These calculated values have been blurred a little, so none is exact

α-quartz SiO2 in P3221, N on O's site next to Zr on Si's site / approximate HSE06 / +1/0 ionization level above the VBM: 1.79 eV